formula, symmetry, theory, high-frequency dielectric constant
BiNbOF6, Aem2, ML-r2SCANh, 2.92
orthorhombic Bi6 O14 Sr3 Ti1, #35, ML-r2SCAN meta-GGA, 4.70